These calculated values have been blurred a little, so none is exact

Compound	Space group	Case	Method	Remark	Result
BN	F-43m	Mg substituting for B paired with Si at a site normally held by B at nearest-neighbour distance	approximate HSE06	-	charge-neutral pair binding energy 5.83 eV
low quartz (SiO2)	-	Ge on Si's site next to interstitial O	approximate HSE06	-	binding energy associated with Ge_Si(0) + O_i(-2) → Ge_Si–O_i(-2) 0.36 eV
wurtzite AlN	P63mc	Zn_Al substitutional defect as a nearest neighbour of the Zn_Al substitutional defect	approximate HSE06	-	pair binding energy (Zn_Al(0) + Zn_Al(+1) → Zn_Al–Zn_Al(+1)) 0.11 eV
4H-SiC	P63mc	B on C's site next to interstitial F	approximate HSE06	-	energy lowering upon pairing, B_C(-1) + F_i(+1) → B_C–F_i(0) 1.83 eV
tetragonal SrTiO3	-	Mg on Ti's site next to a vacancy of O	approximate HSE06	sensitive to the host's soft mode; the perfect host can distort, which the reference lacks; the host may rearrange around Mg_Ti–v_O(+2); the host may rearrange around Mg_Ti(0)	energy lowering upon pairing, Mg_Ti(0) + v_O(+2) → Mg_Ti–v_O(+2) 0.21 eV
bixbyite In2O3	Ia-3	H at an interstitial site next to the C-on-O substitution	approximate HSE06	C_O–H_i(+7) may not be converged; C_O(+6) may not be converged	pair binding energy at total charge +7 -1.64 eV
HfSiO4	I41/amd	N on O's site next to Y on Hf's site	approximate HSE06	-	binding energy (positive if they attract) (N_O(+1) + Y_Hf(-1) → N_O–Y_Hf(0)) 0.1 eV
monoclinic HfO2	-	first-neighbour pair formed by In at a site normally held by Hf and La occupying one Hf site	approximate HSE06	the host may rearrange around In_Hf–La_Hf(+1); a lower state of In_Hf–La_Hf(+1) may be missing; the host may rearrange around In_Hf(+1)	binding energy (positive if they attract) (In_Hf(+1) + La_Hf(0) → In_Hf–La_Hf(+1)) 1.25 eV